Approximate values from a learned model for possibly hypothetical materials (not first-principles results):

1. Nb2O5 (space group C2/m, #12): ML-r2SCAN0 (remark: without LO-TO splitting) ω_max(Γ) 963 cm^-1
2. PtCrSi2 (space group Pnma, #62): ML-r²SCAN (remark: without LO-TO splitting) ω_max(Γ) 431 cm^-1